Neural-network predictions for real and hypothetical materials

TiV2Se6 (space group C2/m) / ML-r2SCAN+rVV10 / ΔHf: -0.97 eV per atom
Cs2NiGeO4 (space group Pca21) / ML-r2SCAN / ΔHf: -1.69 eV per atom